Surrogate-model predictions

We ran estimated r2SCAN+rVV10 on TbZn(100)/AlF3(01-12) (remark: this method failed a lab check: work of separation) and found that its work of separation is 1.56 J m⁻². We ran estimated r2SCAN+rVV10 on P-6m2 LiPd(0001) on Cmc21 Y3GaO6(110) (remark: this method failed a lab check: work of separation) and found that its work of separation is 1.3 J m⁻². When the rock salt-structured ZrC(110)/K(110) interface is calculated with estimated r2SCAN+rVV10 (remark: this method has passed no lab check, and failed one on pairs that react), the work of separation is 0.97 J m⁻². We ran estimated r2SCAN+rVV10 on Nb3Te(111)/Nb2GaC(0001) and found that its work of separation is 3.93 J m⁻². When the tugarinovite-structured WO2(111)/Ni(001) interface is calculated with estimated r2SCAN+rVV10 (remark: this method has passed no lab check, and failed one on pairs that react), the work of separation is 2.42 J m⁻². We ran estimated r2SCAN+rVV10 on Mg(10-10)/Mo2C(010) and found that its work of separation is 3.06 J m⁻². We ran estimated r2SCAN+rVV10 on Nb2GaC(10-10)/Bi(01-12) and found that its work of separation is 1.53 J m⁻². We ran estimated r2SCAN+rVV10 on ZrN(100)/Rb2O(111) (remark: this method failed a lab check: work of separation) and found that its work of separation is 0.37 J m⁻². We ran estimated r2SCAN+rVV10 on Zr(0001) on WSi-ended W5Si3(110) (W5Si3 structure) (remark: this method has passed no lab check, and failed one on pairs that react) and found that its work of separation is 4.33 J m⁻². When P63/mmc Os(0001) on R-3c ScBO3(10-11) is calculated with estimated r2SCAN+rVV10 (remark: this method failed a lab check: work of separation), the work of separation is 0.9 J m⁻². We ran estimated r2SCAN+rVV10 on Mo5Si3(101)/Ir3Si(101) and found that its work of separation is 4.79 J m⁻². We ran estimated r2SCAN+rVV10 on NbC(100)/Ar(110) (remark: this method failed a lab check: work of separation) and found that its work of separation is 0.23 J m⁻².